Surrogate-model predictions

H migration by the vacancy mechanism in Ge in Fd-3m (diamond-cubic, on Ge's site, paired with a vacancy of Ge, charge +1) was studied in ML-HSE, where its migration barrier equals 1.26 eV.